Machine-learning estimates:

Formula  Symmetry  Method  Colour CIELAB (L*)
Ni4 P5 Sb1 Sm2  P4/nmm, #129  ML-r²SCAN  77.0
Al3 Ba3 Ta1 Zn1  Fmm2, #42  ML-r²SCAN  75.6
Ba2 Ga3 Ir1  P6<sub>3</sub>/mmc, #194  ML-r²SCAN  73.8
Hf1 Sn1  Pmna, #53  ML-r²SCAN  75.7